Estimates from a network trained on simulations for real and hypothetical materials.

monoclinic Hg$_2$TaAs$_3$Cl$_5$ (C2/c, #15) / ML-r²SCAN and r²SCAN+rVV10 / static ε$_r$: 10.2
trigonal YCaLiF$_6$ (P3, #143) / ML-r²SCAN / estimated band-gap energy: 7.71 eV
rhombohedral WHfLi$_2$O$_6$ (R3, #146) / ML-r²SCAN / estimated band-gap energy: 3.66 eV
Te$_{0.74}$Ga$_{0.17}$Ge$_{0.09}$ glass / ML-r²SCAN+D3 (remark: a learned potential made the glass) / estimated band gap excluding tail states: 0.95 eV
tetragonal WSnO$_4$ (P$\bar{4}$2$_1$m, #113) / ML-r²SCANh / clamped-ion dielectric permittivity ε(∞): 5.84
orthorhombic NiCo$_5$Zr$_6$ (Immm, #71) / ML-r²SCAN / enthalpy of formation: -0.31 eV atom⁻¹
monoclinic TeO$_3$ (P2$_1$/m, #11) / ML-r²SCAN+rVV10 / m$_e$*: 0.46 m_0
tetragonal SnGeS$_4$ (P4$_2$/mbc, #135) / ML-r²SCAN (remark: without LO-TO splitting) / top zone-centre optical mode: 417 cm^-1
monoclinic Au$_2$Mn$_2$O$_5$ (P2/c, #13) / ML-r²SCAN+U / enthalpy of formation: -1.18 eV atom⁻¹
a-SiO$_2$/a-HfO$_2$ interface with Pr–Zr oxide interlayer (cation ratio 75:25) / ML-r²SCAN (remark: a learned potential made the glass; this method failed a lab check; the HfO2 is largely crystalline) / shift in threshold voltage: -0.493 V
orthorhombic InCa$_6$Sb$_4$Te$_3$S$_3$ (Pnma, #62) / ML-r²SCAN+rVV10 / shear elastic modulus: 27.6 GPa
trigonal CuAgSO$_4$ (P3$_1$21, #152) / ML-r²SCAN / enthalpy of formation: -1.02 eV atom⁻¹
ScZn4Ir (C2/m) / ML-r²SCAN / shear elastic modulus: 49 GPa
trigonal Pt$_2$Mn$_3$Ca$_4$ (P3m1, #156) / ML-r²SCAN / Drude plasma energy ħΩ_p: 2.21 eV
monoclinic CrMnLaO$_5$ (P2$_1$/c, #14) / ML-r²SCAN+U / m$_e$*: 3.4 m_0
cubic C$_4$H$_4$TiN$_8$O$_2$ (Pm$\bar{3}$m, #221) / ML-r²SCAN+rVV10 and HSE06 / clamped-ion dielectric permittivity ε(∞): 3.05
orthorhombic TiCa$_2$O$_4$ (Pnma, #62), Li incorporated on the Ca sublattice / ML-HSE06 (remark: further charges may be stable) / (0/-) defect level above the top of the valence band: 0.88 eV
CdTe$_{0.375}$S$_{0.625}$/Cd$_{0.375}$Hg$_{0.625}$S (substrate: GaSb(001)) / ML-HSE06 + SOC (remark: this method failed a lab check) / VBO (CdS$_{0.625}$Te$_{0.375}$ relative to Hg$_{0.625}$Cd$_{0.375}$S): 0.26 eV
Cs2KScF6 (Fm-3m), (110) surface / ML-r²SCAN / E$_{vac}$ − E$_{VBM}$: 7.74 eV
hexagonal ZnDyGe (P6$_3$/mmc, #194) / ML-r²SCAN / r2SCAN plasma frequency: 2.74 eV
Al$_{0.53}$Si$_{0.38}$B$_{0.09}$O$_{1.69}$ glass / ML-r²SCAN (remark: a learned potential made the glass) / static relative permittivity: 5.84
tetragonal TiCrNiO$_6$ (P4$_2$nm, #102) / ML-r²SCAN+U / m$_e$*: 2.59 m_0
Li2Mg3SnP4 (P-42m) / ML-r²SCANh / estimated band-gap energy: 1.83 eV
As2Te3 (C2/m), C on As's site, in the growth that favours it most / ML-r²SCAN+rVV10 with HSE06 band edges (remark: further charges may be stable) / defect formation energy at mid-gap: 2.69 eV